Compound, Symmetry, Method, Direct absorption at 589 nm [per μm]
monoclinic cerium potassium vanadium oxide (CeKVO5), C2/c, ML-r2SCAN shifted to the HSE06 gap, 0
monoclinic B2Ca2O10Si2Zn, C2/m, ML-r2SCAN shifted to the HSE06 gap, 0
triclinic lanthanum tantalum sulfide (LaTaS4), P1, ML-r2SCAN shifted to the HSE06 gap, 0
YAgAsF, P4/nmm, ML-r2SCAN shifted to the HSE06 gap, 13
monoclinic CaCs2NpO6Ra, C2/m, ML-r2SCAN shifted to the HSE06 gap, 0
monoclinic Hg6O10SY2, C2/c, ML-r2SCAN shifted to the HSE06 gap, 0
orthorhombic S4Si3, P2_12_12_1, ML-r2SCAN+rVV10 shifted to the HSE06 gap, 0
monoclinic C13H17IPd4S, P2_1, ML-r2SCAN+rVV10 shifted to the HSE06 gap, 0
SbPSe4, P21/m, ML-r2SCAN+rVV10 shifted to the HSE06 gap, 10
orthorhombic thallous triiodide, Pnma, ML-r2SCAN+rVV10 shifted to the HSE06 gap, 0
NdNbO4, P21/c, ML-r2SCAN shifted to the HSE06 gap, 0
monoclinic AsH4NS2, P2_1/c, ML-r2SCAN+rVV10 shifted to the HSE06 gap, 0
Cs2CdSnI6, R3, ML-r2SCAN+rVV10 shifted to the HSE06 gap, 0
rhombohedral Ca4FeMo2N10Sr4, R3m, ML-r2SCAN shifted to the HSE06 gap, 1
triclinic indium strontium fluoride (In2SrF6), P1, ML-r2SCAN shifted to the HSE06 gap, 0
Cs3La3PtS8, R-3m, ML-r2SCAN+rVV10 shifted to the HSE06 gap, 0
monoclinic bismuth magnesium manganese oxide (BiMgMnO5), P2_1/c, ML-r2SCAN+U shifted to the HSE06 gap, 0
triclinic C12H12ClCuN4O4S4, P-1, ML-r2SCAN+rVV10 shifted to the HSE06 gap, 0
rhombohedral As3CsHf2O12, R-3c, ML-r2SCAN shifted to the HSE06 gap, 0
Pr2TiTe4, C2/m, ML-r2SCAN+rVV10 shifted to the HSE06 gap, 17
monoclinic ordered PbSe0.2S0.8, C2/m, ML-r2SCAN+rVV10 shifted to the HSE06 gap, 13
trigonal lithium calcium nickel fluoride (Li3CaNi2F9), P-3m1, ML-r2SCAN+U shifted to the HSE06 gap, 0
Ge6H12N6O10Zn, P-1, ML-r2SCAN+rVV10 shifted to the HSE06 gap, 0
Ba4Ti3HfO12, R-3m, ML-r2SCAN+U shifted to the HSE06 gap, 0
monoclinic lithium aluminum iodide (Li3AlI6), C2, ML-r2SCAN shifted to the HSE06 gap with spin–orbit coupling, 0
monoclinic CrCsO8S2, C2/m, ML-r2SCAN shifted to the HSE06 gap, 0
triclinic Al16Hf7NO39P, P1, ML-r2SCAN shifted to the HSE06 gap, 0
orthorhombic B5H6O2, P2_12_12_1, ML-r2SCAN+rVV10 shifted to the HSE06 gap, 0
Al2B4WO12, C2, ML-r2SCAN shifted to the HSE06 gap, 0
CdSiN2, Pna21, ML-r2SCAN shifted to the HSE06 gap, 0
trigonal hafnium(IV) selenite, P-3, ML-r2SCAN shifted to the HSE06 gap, 0
monoclinic AlCoNb2O8, P2_1/m, ML-r2SCAN+U shifted to the HSE06 gap, 0